# Machine-learning estimates for real and hypothetical materials

When monoclinic Au4 Ca3 Zn2 in C2/m is calculated with ML-r²SCAN, the highest plasma frequency is 5.40 eV.

We ran ML-r²SCAN on La3Fe2CuGe5Sb2 in P3m1 and found that its highest plasma frequency is 2.25 eV.

We ran ML-r²SCAN on CaPt6Ga in I4/m and found that its highest plasma frequency is 3.58 eV.

We ran ML-r²SCAN on orthorhombic Ir1 Pt1 Ta2 Zr1 in Immm and found that its highest plasma frequency is 5.45 eV.

We ran ML-r²SCAN on orthorhombic B1 Ru4 Y1 in Pmc21 and found that its highest plasma frequency is 3.69 eV.

When orthorhombic Cr2 Ir1 Ta1 Zr1 in Imma is calculated with ML-r²SCAN, the highest plasma frequency is 3.38 eV.

We ran ML-r2SCAN+rVV10 on tetragonal Bi1 C1 Ca2 Zr1 in P4/mmm and found that its highest plasma frequency is 3.81 eV.

When orthorhombic Ga2 Sc1 Y1 in Cmcm is calculated with ML-r²SCAN, the highest plasma frequency is 3.37 eV.

We ran ML-r²SCAN on tetragonal Au14 Cs1 Hf7 Pd2 Si16 in I-42m and found that its highest plasma frequency is 3.27 eV.

We ran ML-r²SCAN on orthorhombic Al3 Co5 in Pbam and found that its highest plasma frequency is 4.03 eV.

When monoclinic As2 Ca1 Pd3 in C2/m is calculated with ML-r²SCAN, the highest plasma frequency is 3.48 eV.

We ran ML-r²SCAN on orthorhombic N3 Nb1 Ta1 in Cmcm and found that its highest plasma frequency is 4.69 eV.

When hexagonal Ge3 Hf1 Mg5 in P63/mcm is calculated with ML-r²SCAN, the highest plasma frequency is 4.07 eV.

We ran ML-r²SCAN on tetragonal Ga1 Ge1 Sc1 Zn2 in P4/nmm and found that its highest plasma frequency is 4.21 eV.

When hexagonal Al5 Ge6 Pt4 Sr15 in P-6m2 is calculated with ML-r²SCAN, the highest plasma frequency is 1.97 eV.

We ran ML-r²SCAN on tetragonal Fe2 Rh9 Zn1 in P4/mmm and found that its highest plasma frequency is 4.68 eV.

We ran ML-r2SCAN+rVV10 on tetragonal Ag4 Ba2 Bi3 Sb2 Th1 in I4/mmm and found that its highest plasma frequency is 4.40 eV.

We ran ML-r²SCAN on tetragonal Ag1 Cu2 Mg3 Sn1 Zn1 in P4/nmm and found that its highest plasma frequency is 7.00 eV.

We ran ML-r²SCAN on hexagonal Ge2 In3 La3 Rh1 in P-62m and found that its highest plasma frequency is 2.67 eV.

We ran ML-r²SCAN on orthorhombic Cu10 Hf1 La1 in Pmmm and found that its highest plasma frequency is 5.64 eV.

When tetragonal Ba1 Pt2 Sn2 in P4/mmm is calculated with ML-r²SCAN, the highest plasma frequency is 5.08 eV.

We ran ML-r²SCAN on tetragonal Cu2 Ga1 Ge1 In1 in I4mm and found that its highest plasma frequency is 7.86 eV.

When monoclinic Ac4 Au12 La1 Os2 Rh2 Zn2 in Cm is calculated with ML-r²SCAN, the highest plasma frequency is 3.20 eV.

We ran ML-r²SCAN on orthorhombic Co1 Ir2 Ti3 in Cmmm and found that its highest plasma frequency is 4.44 eV.